Surrogate-model predictions

Compound, Space group, System, Functional, Remark, Result
monoclinic HfO2, -, As on Hf's site next to Ca on Hf's site, estimated HSE06, -, binding energy in the neutral charge state 2.88 eV
α-Al2O3, -, Ge_Al-K_i pair, surrogate HSE06, -, fixed-charge binding energy for Ge_Al(+1) + K_i(+1) → Ge_Al–K_i(+2) -0.32 eV
α-quartz SiO2, -, K_Si-K_i complex, surrogate HSE06, -, pair binding energy at total charge -2 3.07 eV
"hafnon, HfSiO4", -, Zn on the Hf sublattice as a nearest neighbour of the N_O substitutional defect, estimated HSE06, shallow levels aren't counted, E_C − ε(+3/+2) 6.08 eV
Ir, -, "Cd_Ir–V_Ir complex, fcc", estimated r2SCAN, -, activation energy for migration 2.51 eV
cubic Y2O3, Ia-3, In occupying one Y site and the Si_Y substitutional defect on neighbouring sites, estimated HSE06, -, energy released by the reaction In_Y(0) + Si_Y(-1) → In_Y–Si_Y(-1) 0.29 eV
silicon, -, substitutional Ga on the Si site paired with the B-on-Si substitution at nearest-neighbour distance, ML-HSE06, -, binding energy (positive if they attract) (B_Si(-1) + Ga_Si(-1) + 2 h⁺ → B_Si–Ga_Si(0)) 0.2 eV
SiC, P63mc, "Cu_Si–V_Si pair, q = +1, 4H", ML-predicted r2SCAN, -, migration barrier 4.05 eV